# Neural-network predictions for possibly hypothetical materials (not calculations)

With ML-HSE06 + SOC, we obtain for the junction between Al0.5625Ga0.4375As0.8125Sb0.1875 and Ge on GaAs(001) (remark: this method failed a lab check) a band offset VBM(first layer) − VBM(second layer) of -0.60 eV.

With ML-HSE06 + SOC, we obtain for the junction between InAlP (In fraction 0.625) and In0.8125Ga0.1875As0.8125P0.1875 on GaP0.25Sb0.75(001) (remark: this method failed a lab check) a band offset VBM(first layer) − VBM(second layer) of -0.39 eV.

Calculations on the junction between In0.125Al0.875As0.625P0.375 and InGaP (In fraction 0.3125) on GaAs(001) with ML-HSE06 + SOC (remark: this method failed a lab check) yield a band offset VBM(first layer) − VBM(second layer) of -0.20 eV.

Calculations on the junction between InGaAs (In fraction 0.6875) and InAlAs (In fraction 0.8125) on AlAs(001) with ML-HSE06 + SOC (remark: this method failed a lab check) yield a band offset VBM(first layer) − VBM(second layer) of 0.07 eV.